cubic LiCl (100)/hexagonal Yb3Si5 (10-10) junction / ML-r2SCAN+rVV10 (remark: this method failed a lab check) / work of separation W_sep 0.5 J m⁻²
Cd3MgSiAs4 (space group I-4), Mg monovacancy (V_Mg) / ML-HSE06 (remark: further charges may be stable) / (0/-) CTL above the VBM 0.2 eV
Pt2Si contact to CdSe (0001) / ML-r2SCAN / interfacial energy 1.1 J m⁻²
amorphous Si70Hf25Zr5 oxide / ML-r2SCAN (remark: a learned potential made the glass) / low-frequency dielectric constant 6.4